Estimated by a model fitted to DFT

P42/mnm MoO2(101) on P63/mmc Hf2S(0001) | estimated r2SCAN+rVV10 | work of separation: 4.34 J/m²
AgLaOS(102) [P4/nmm] covered by LaSe(100) [Fm-3m] | estimated r2SCAN+rVV10 (remark: this method failed a lab check: work of separation) | work of separation: 0.94 J/m²
P4/mbm Ta3B2(111) on P63/mcm Nb5N6(0001) | estimated r2SCAN+rVV10 | work of separation: 2.93 J/m²
SiO<sub>2</sub>(001) [P4<sub>1</sub>2<sub>1</sub>2] covered by Nb<sub>3</sub>Al<sub>2</sub>C(100) [P4<sub>1</sub>32] | estimated r2SCAN+rVV10 (remark: this method failed a lab check: work of separation) | work of separation: 2.67 J/m²
I4/mmm Mn3Ga(001) on Fd-3m La2Sn2O7(100) | estimated r2SCAN+rVV10 (remark: this method failed a lab check: work of separation) | work of separation: 2.07 J/m²
CuAlS<sub>2</sub>(103) [I-42d] covered by NiSb(10-10) [P6<sub>3</sub>/mmc] | estimated r2SCAN+rVV10 (remark: this method failed a lab check: work of separation) | work of separation: 0.7 J/m²
P42/mnm MoO2(101) on P63/mmc Pt2B(0001) | estimated r2SCAN+rVV10 | work of separation: 2.49 J/m²
PrScO<sub>3</sub>(001) [Pnma] covered by KMgF<sub>3</sub>(100) [Pm-3m] | estimated r2SCAN+rVV10 | work of separation: 1.15 J/m²
PbSb<sub>2</sub>O<sub>6</sub>(11-20) [P-31m] covered by TaSi<sub>2</sub>(0001) [P6<sub>4</sub>22] | estimated r2SCAN+rVV10 (remark: this method failed a lab check: work of separation) | work of separation: 2.72 J/m²
Gd<sub>3</sub>BiO<sub>3</sub>(20-1) [C2/m] covered by Ir<sub>3</sub>Si(001) [I4/mcm] | estimated r2SCAN+rVV10 (remark: this method failed a lab check: work of separation) | work of separation: 3.42 J/m²
Ag(100) [Fm-3m] covered by CuAl(001) [C2/m] | estimated r2SCAN+rVV10 | work of separation: 2.64 J/m²
LaCu<sub>2</sub>(10-11) [P6/mmm] covered by ThGe(100) [Fm-3m] | estimated r2SCAN+rVV10 | work of separation: 1.9 J/m²
YB<sub>4</sub>(001) [P4/mbm] covered by Co<sub>2</sub>Si(100) [Pnma] | estimated r2SCAN+rVV10 | work of separation: 4.07 J/m²
CaMoO<sub>4</sub>(001) [I4<sub>1</sub>/a] covered by Nb(110) [Im-3m] | estimated r2SCAN+rVV10 (remark: this method failed a lab check: work of separation) | work of separation: 2.36 J/m²
P4/nmm AcOBr(001) on Pnnm In4Se3(010) | estimated r2SCAN+rVV10 | work of separation: 0.22 J/m²
Cu(111) on top of NbSi<sub>2</sub>(0001) (C40 structure) | estimated r2SCAN+rVV10 (remark: this method has passed no lab check, and failed one on pairs that react) | work of separation: 3.32 J/m²
GaSb(100) [F-43m] covered by LaS(100) [Fm-3m] | estimated r2SCAN+rVV10 (remark: this method failed a lab check: work of separation) | work of separation: 1.5 J/m²
ZnTe(100) [F-43m] covered by BaHCl(001) [P4/nmm] | estimated r2SCAN+rVV10 | work of separation: 0.44 J/m²
CdP<sub>2</sub>(100) [Pna2<sub>1</sub>] covered by VIr<sub>3</sub>(110) [Pm-3m] | estimated r2SCAN+rVV10 (remark: this method failed a lab check: work of separation) | work of separation: 2.78 J/m²
Sb(0001) on top of Nb<sub>2</sub>C(0001) (anti-CdI2 structure) | estimated r2SCAN+rVV10 (remark: this method has passed no lab check, and failed one on pairs that react) | work of separation: 2.16 J/m²
Pt(111) [Fm-3m] covered by PrH<sub>2</sub>(111) [Fm-3m] | estimated r2SCAN+rVV10 | work of separation: 3.58 J/m²
Bi(01-12) [R-3m] covered by TiAlN<sub>2</sub>(001) [P4/mmm] [rock salt (100)] | estimated r2SCAN+rVV10 | work of separation: 1.21 J/m²
P63/mmc PtSn(10-10) on P63/m Nb3S4(11-20) | estimated r2SCAN+rVV10 | work of separation: 0.78 J/m²
BaPdS<sub>2</sub>(010) [Cmcm] covered by Hf<sub>3</sub>AlN(001) [Cmcm] | estimated r2SCAN+rVV10 (remark: this method failed a lab check: work of separation) | work of separation: 2.22 J/m²
WC(10-10) [P-6m2] covered by LuIr<sub>2</sub>(111) [Fd-3m] | estimated r2SCAN+rVV10 | work of separation: 4.21 J/m²
Ni(111) on top of WSi<sub>2</sub>(110) (molybdenum disilicide structure) | estimated r2SCAN+rVV10 (remark: this method has passed no lab check, and failed one on pairs that react) | work of separation: 4.5 J/m²
CaBr<sub>2</sub>(110) [Pnnm] covered by TaN(100) [Fm-3m] | estimated r2SCAN+rVV10 (remark: this method failed a lab check: work of separation) | work of separation: 0.45 J/m²
R-3m NaInS2(10-11) on P-3m1 HfSe2(0001) | estimated r2SCAN+rVV10 | work of separation: 0.24 J/m²
PbBr<sub>2</sub>(100) [Pnma] covered by Ti<sub>3</sub>AlC(100) [Pm-3m] | estimated r2SCAN+rVV10 (remark: this method failed a lab check: work of separation) | work of separation: 1.08 J/m²
P42/mnm TaO2(100) on Pm-3m CuAu3(100) | estimated r2SCAN+rVV10 | work of separation: 1.13 J/m²
ScNiBi(110) [F-43m] covered by TiW(110) [Fd-3m] [bcc (110)] | estimated r2SCAN+rVV10 (remark: this method failed a lab check: work of separation) | work of separation: 3.5 J/m²
YPtSb(110) [F-43m] covered by AlP(110) [F-43m] | estimated r2SCAN+rVV10 | work of separation: 1.23 J/m²